Properties predicted by machine learning (not calculations)

When the Cu3Au(111)–Sr-terminated strontium hafnate (101) (orthorhombic perovskite structure) interface is calculated with ML-r²SCAN+rVV10 with HSE06 band edges, the electron barrier height is 2.76 eV. We ran ML-r²SCAN+rVV10 on FrKGeCl6(110) (F-43m, #216) and found that its surface formation energy is 0.19 J/m2. We ran ML-r²SCAN+rVV10 on K2BiPd2Au3(100) (C2/c, #15) and found that its E_vac − EF is 3.06 eV. When Y2NiAl3 (P6_3/mmc, #194) is calculated with ML-r²SCAN, the estimated Eg is 0.00 eV. When copper monotelluride (001) grown on BaCu2Se2(101) is calculated with ML-r²SCAN+rVV10 (remark: this method failed a lab check), the ideal work of separation (W_sep) is 0.45 J/m2. When beta-quartz-type AlPO4(10-10) (from the bulk band edges) is calculated with ML-r²SCAN, the ionization potential (IP) is 8.81 eV. We ran ML-r²SCAN on Cs3Y2ScSe3S3(20-1) (Cm, #8) and found that its ionization potential (IP) is 3.78 eV. We ran ML-r²SCAN+rVV10 on amorphous Hf43Zr42Sc15 oxide (remark: a learned potential made the glass) and found that its material density is 7.06 g/cm³. When gold substituting for cesium in Cs6Te2S (I4/mmm, #139) is calculated with ML-r²SCAN+rVV10 with HSE06 band edges (remark: further charges may be stable), the E(0/-) - E_VBM is 2.17 eV. When La5ThNbO12 (P1, #1) is calculated with ML-r²SCAN (remark: without LO-TO splitting), the highest optical phonon frequency at Γ is 701 cm^-1. We ran ML-r²SCAN+rVV10 on the Bi4Te3S3 bilayer (remark: this method failed a lab check) and found that its work of adhesion (Wad) is 0.283 J/m2. When ZrTa2NiAs2C2(11-21) (P-62m, #189) is calculated with ML-r²SCAN, the surface formation energy is 1.59 J/m2.